Machine-learning estimates, not calculations

When YPd3(111) (Pm-3m) on Fe(110) (Im-3m) is calculated with ML-estimated r2SCAN+rVV10, the W_sep is 3.37 J/m².